Machine-learning estimates, not calculations

monoclinic HfO2, O on Hf's site next to Re on Hf's site
functional: surrogate HSE06
remark: shallow levels aren't counted
thermodynamic charge transition level (+2/+1) from the valence band: 2.47 eV

3C-SiC (space group F-43m), one O atom in place of a host C atom as a nearest neighbour of Ge occupying one Si site
functional: estimated HSE06
remark: shallow levels aren't counted
+2/+1 charge-state transition energy above the VBM: 1.73 eV